Approximate values: calculated results with some random noise added.

If approximate r²SCAN is used for Sn migration by the vacancy mechanism in Nb (Im-3m, bcc, on Nb's site, paired with a vacancy of Nb), the resulting vacancy formation energy (E_vf) is about 2.49 eV.
Here the binding energy E_b for B_Si^0 + C_Si^+1 ⇌ (B_Si-C_Si)^+1 (positive means attraction) for the B-C pair (B_Si–C_Si) in alpha-quartz silicon dioxide (remark: the host may rearrange around B_Si–C_Si(+1)) is given by approximate HSE06 as 1.14 eV.
Checked the approximate r2SCAN+rVV10 work of separation (WoS) for hexagonal Mg (0001) on an orthorhombic Sb2S3 (100) substrate (remark: this method failed a lab check: work of separation) and got 1.98 J/m2.
Our approximate r2SCAN+rVV10 with HSE06 band edges estimate of the n-type SBH for rhombohedral MoS2 (0001) with a tetragonal SrGa4 (101) overlayer (remark: this method failed a lab check: a barrier's change between two metals on one substrate) is 0.4 eV.
For Ag migration by the vacancy mechanism in Au (Fm-3m, fcc, on Au's site, paired with a vacancy of Au), approximate r²SCAN gives the E_m (3D) as about 1.08 eV.
The table lists the approximate HSE06 binding energy E_b for Fermi level at the valence band maximum (positive means attraction) for the Ge-Ti pair (Ge_Si–Ti_Si) in 4H-silicon carbide as -0.3 eV.
The approximate HSE06 result for the binding energy E_b for neutral defects (positive means attraction) of the Si-O pair (Si_Al–O_i) in corundum (aluminum oxide) is about 3.63 eV.
If approximate HSE06 with spin–orbit coupling is used for an In0.1875Al0.625Ga0.1875N/AlGaN (Al fraction 0.5625) heterostructure, strained to GaN (0001) (remark: this method failed a lab check: barrier for holes), the resulting hole barrier from In0.1875Al0.625Ga0.1875N into Al0.5625Ga0.4375N is about 0.1 eV.
Result for the Be–vacancy pair moving on the Zn sublattice in wurtzite zinc(II) oxide (P63mc, no. 186, charge state -2), approximate HSE06 level, E_m (3D): 2.1 eV.
This section concerns K interstitial migration in ordered zinc blende InGaAs2 (P-4m2, no. 115, charge state +1), whose E_m (3D) in approximate HSE06 is 1.57 eV.
This section concerns P6/mmm YSi2(11-20) on P63/mmc YSF(0001) (remark: this method failed a lab check: a barrier's change between two metals on one substrate), whose p-type SBH in approximate r2SCAN+rVV10 with HSE06 band edges is 2.97 eV.
